Values estimated by a neural network for known or invented materials (not first-principles results):

ML-r2SCAN+rVV10 predicts that Ir2K4I5Br2Cl5 (P4/mmm, tetragonal) has an effective mass of conduction electrons within the a–b plane of 1.4 m_e.